These calculated values have been blurred a little, so none is exact.

The value we adopt for the approximate r2SCAN+rVV10 with HSE06 band edges conduction band offset E_c(ScN) − E_c(Si) of the ScN (100)/Si (111) interface is -0.58 eV.
The entry for Sr on Hf's site next to Sr on Hf's site in monoclinic HfO2 (P21/c) (remark: the host may rearrange around Sr_Hf–Sr_Hf(+1); a lower state of Sr_Hf–Sr_Hf(+1) may be missing; the host may rearrange around Sr_Hf–Sr_Hf(0)) records the approximate HSE06 hybrid DFT donor level (+/0) above E_v as about 1.2 eV.
This section concerns the GaAs/Ge(110) heterojunction with Sn replacing an interfacial Ge atom (impurity sheet density 1.46×10¹⁴ cm⁻²), whose energy difference ΔE for Ge-site substitution in the first Ge atomic layer, measured from the main interface site in approximate HSE06 hybrid DFT is about -0.01 eV.
The approximate HSE06 hybrid DFT value of the metastable donor level (+/0) above E_v for a phosphorus-on-silicon substitution (PSi) in Si2N2O (Cmc2_1, no. 36) is about 5.60 eV.
When V_C-mediated B_C diffusion in 4H-SiC (q=+1) is treated with approximate r2SCAN meta-GGA, the migration energy for two-dimensional diffusion in the (0 0 1) plane is about 5.29 eV.
[approximate r2SCAN meta-GGA] The rigid work of separation for Zr3Ca/a-HfO2 (remark: a learned potential made the glass) is about 3.8 J/m2.
According to approximate r2SCAN+rVV10, the W_sep for C2/c BiVO4(010) on P21/m TiS3(001) equals 0.09 J/m2.
With the approximate HSE06 hybrid DFT functional, the interfacial segregation energy (Ge bulk reference) for the Ge/Si(110) heterostructure with an interfacial Ge or Si atom replaced by P (impurity sheet density 1.59×10¹⁴ cm⁻²) works out to about 0.0 eV.
Within approximate PBE0, the metastable double acceptor level (−/2−) above E_v for a chlorine-on-oxygen substitution complexed with a tantalum-on-zirconium substitution (ClO–TaZr) in m-ZrO2 comes to about 5.36 eV.
